Crystal & Space group & Functional & Remark & Result \\
\hline
Ti$_2$FeNiSb$_2$ & I$\bar{4}$2d, No. 122 & ML-r2SCAN & - & Tr(κ$_L$)/3 of the isotopically pure material at 300 K (BTE, r2SCAN functional) 16.3 W/mK \\
In$_{0.375}$Ga$_{0.625}$As/Zn$_{0.75}$Mg$_{0.25}$S$_{0.25}$Se$_{0.75}$ interface, coherently strained to (001)-oriented GaAs & - & ML-HSE06 with spin–orbit coupling & this method failed a lab check & band offset CBM(Zn$_{0.75}$Mg$_{0.25}$S$_{0.25}$Se$_{0.75}$) − CBM(In$_{0.375}$Ga$_{0.625}$As) 0.52 eV \\